Approximate values: calculated results with some random noise added.

The approximate HSE06 transition level below conduction band (-1/-2) for copper replacing gallium adjacent to nitrogen replacing arsenic in AsGa is about 0.7 eV.
Based on approximate r²SCAN+rVV10 with HSE06 band edges, the electron barrier from the lower sheet into the upper for a bilayer with GaS on top of SnSb$_{2}$Te$_{4}$ is estimated at 1.21 eV.
The entry for a bilayer with MoO$_{3}$ on top of ZrNCl (remark: unreliable, as it has next to no gap) records the approximate r²SCAN+rVV10 with HSE06 band edges electron barrier from the lower sheet into the upper as -1.49 eV.
The value we adopt for the approximate r²SCAN+rVV10 with HSE06 band edges valence offset (film less substrate) of P-4m2 Si$_{3}$Ge(110) [diamond structure (100)] covered by Pnma Sb$_{2}$Se$_{3}$(100) is 0.2 eV.
Applied to a crystalline Hf$_{3}$TaN$_{4}$ gate on HfO$_{2}$, with 7 interfacial O atoms per nm² (remark: a learned potential made the glass), approximate r2SCAN gives the unrelaxed work of separation as about 4.96 J/m².
In the approximate r2SCAN description of an aluminum–oxygen divacancy in rhombohedral AlLaO$_{3}$, the lowest energy found relative to the nearest pair (charge -1, 4.14 Å apart) is 0.81 eV.
Question: For gallium replacing silicon adjacent to scandium replacing silicon in 4H-CSi, what is the binding energy (positive if they attract) (Ga_Si(-1) + Sc_Si(0) → Ga_Si–Sc_Si(-1)) in approximate HSE06? Answer: 0.08 eV.
When the junction between the In$_{0.5}$Al$_{0.5}$As layer and the underlying (001)-oriented In$_{0.5}$Ga$_{0.5}$As is treated with approximate HSE06, the conduction band offset (In0.5Al0.5As less In0.5Ga0.5As) is about 0.6 eV.
